Estimates from a network trained on simulations for real and hypothetical materials.

Compound, Method, Remark, Static relative permittivity εr
amorphous In55Hf45 oxide, ML-r2SCAN, a learned potential made the glass, 17.7